{"formula": "In₃Al₂Sc₂", "sg": "C2/m, #12", "xc": "ML-DFT-r2SCAN", "plasma frequency [eV]": 3.95}